Estimates, from a fitted model

Columns: ML-estimated volume per atom [Å³ per atom]; ML-estimated thermal conductivity [W/(cm K)]
SrSbO3, 14.13 0.0210
Li2Mg2P2O7Cl2, 12.86 0.0245
BiH6BrO4, 11.77 0.0087
Br4InTl, 34.2 0.00425
Rh0.96Ta0.04Bi3, 26.6 0.0474
PrAlOS2, 17.59 0.0210
Ba4Li0.6Na0.4AuO8, 16.99 0.0109
KEuDy2HoO6, 15.20 0.0201